Crystal & Space group & Case & Functional & Remark & Result \\
\hline
ScRhPdGa & I-4m2 & (100) surface & an ML model of the study of adsorption in HSE06+D4 (starting from r2SCAN's structures) & - & HSE06-D4 E_ad of N -0.80 eV \\
Co3Fe on amorphous SiO2 & - & - & ML-r²SCAN & a learned potential made the glass & ideal work of separation with unrelaxed surfaces 1.12 J m-2 \\
CuCdSbSe3 & P213 & Se on the Cu site (Se_Cu) & ML-HSE06 & further charges may be stable & (1+/0) CTL above the VBM 0.70 eV \\
B35 CoSn (10-10) on top of layered LiNbO2 (0001) & - & - & ML-r2SCAN+rVV10 with HSE06 band edges & this method failed a lab check & Schottky barrier Φ_n 2.19 eV \\